{"compound": "Hf(0001) in contact with scheelite-structured SrMoO4(001)", "method": "ML-r2SCAN+rVV10 with HSE06 band edges", "Schottky barrier height for electrons [eV]": 0.6}
{"compound": "NaPtGa2 (1 0 0) surface", "space_group": "Pnma", "method": "ML-r²SCAN", "surface energy per unit area [J/m^2]": 0.7}
{"compound": "R-3m LaCuO2(01-12)/P4/nmm Bi2OS2(001) interface", "method": "ML-r2SCAN+rVV10 with HSE06 band edges", "VBO (LaCuO2 − Bi2OS2) [eV]": -0.5}
{"compound": "Si–Al–Sc–O glass (20.1 at.% Si, 11.2 at.% Al, 4.7 at.% Sc and 64 at.% O)", "method": "ML-r²SCAN", "remark": "a learned potential made the glass", "E_form [eV per atom]": -3.1}
{"compound": "ZrCuAsP", "space_group": "P4/nmm", "system": "(103) surface", "method": "ML-r2SCAN+rVV10", "electron work function [eV]": 4.5}
{"compound": "Cd2Si2AsP3 (1 0 0) surface", "space_group": "C2", "system": "from the bulk band edges", "method": "ML-r²SCAN", "ionisation energy [eV]": 5.7}
{"compound": "Ge(100) covered by YB12", "method": "ML-r2SCAN with HSE06 band edges", "remark": "this method failed a lab check", "Schottky barrier height for electrons [eV]": 0.5}
{"compound": "monolayer MoS2 on ZrSiS", "method": "ML-r2SCAN+rVV10", "unrelaxed separation energy per unit area [J/m^2]": 0.3}
{"compound": "Nb3DyZn4", "space_group": "P4/mmm", "method": "ML-r²SCAN", "elastic shear modulus [GPa]": 50}
{"compound": "SrRh6Si3B6O24F2 (20-21) surface", "space_group": "P3m1", "method": "ML-r²SCAN", "surface energy per unit area [J/m^2]": 1.4}
{"compound": "Sc2(SO4)3", "space_group": "R-3c", "system": "(0001) surface, from the bulk band edges", "method": "ML-r²SCAN", "ionisation energy [eV]": 7.9}
{"compound": "Si–Ta–Al–O–N glass (27.4 at.% Si, 6.2 at.% Ta, 2.9 at.% Al, 41.3 at.% O and 22.2 at.% N)", "method": "ML-r²SCAN", "remark": "a learned potential made the glass", "E_form [eV per atom]": -2.2}
{"compound": "Hf–Si–O–N glass (26.9 at.% Hf, 9.4 at.% Si, 45.9 at.% O and 17.8 at.% N)", "method": "ML-r2SCAN+rVV10", "remark": "a learned potential made the glass", "elastic modulus (E) [GPa]": 145}
{"compound": "CsThBS4", "space_group": "P21/m", "method": "ML-r2SCAN+rVV10", "m_e* [mₑ]": 1.5}
{"compound": "Cs4SnCr3I12", "space_group": "Im-3", "method": "ML-r2SCAN+rVV10", "elastic shear modulus [GPa]": 9}
{"compound": "GaSb0.3125As0.6875/Al0.5625Ga0.4375As0.5Sb0.5 on InP(001)", "method": "ML-HSE06+SOC", "remark": "this method failed a lab check", "CBO (Al0.5625Ga0.4375As0.5Sb0.5 − GaAs0.6875Sb0.3125) [eV]": 0.7}
{"compound": "AlInSiS4", "space_group": "P31", "system": "S-site C (CS)", "method": "ML-HSE06", "remark": "further charges may be stable", "acceptor ionization energy (0/-) [eV]": 0.9}
{"compound": "SrBO2(OH)", "space_group": "P21/c", "system": "(0 0 1) facet, from the bulk band edges", "method": "ML-HSE06", "ionisation energy [eV]": 6.7}
{"compound": "P-3m1 Ta2C(0001) on P63mc CdS(10-10)", "method": "ML-r2SCAN+rVV10 with HSE06 band edges", "remark": "this method failed a lab check", "Schottky barrier height for electrons [eV]": 0.1}
{"compound": "BaSbO3", "space_group": "P21/c", "method": "ML-r²SCAN", "compression modulus [GPa]": 112}
{"compound": "MgAl2GeN4", "space_group": "I-42m", "system": "interstitial H", "method": "an ML model of the study of a defect (r2SCAN, against HSE06's band edges, with one trapped carrier's self-interaction removed)", "remark": "further charges may be stable", "mid-gap defect formation energy in the most favourable chemical-potential limit [eV]": 1.6}
{"compound": "Np2Sc5Ni9Pt2 (1 1 -2) surface", "space_group": "P1", "method": "ML-r²SCAN", "electron work function [eV]": 3.7}
{"compound": "Ti2GeO6", "space_group": "P-31m", "method": "ML-r2SCAN+U", "hole effective mass m_h* [mₑ]": 1.6}
{"compound": "Ga0.75In0.25As/Ge on GaP(001)", "method": "ML-HSE06+SOC", "remark": "this method failed a lab check", "VBO (In0.25Ga0.75As − Ge) [eV]": -0.5}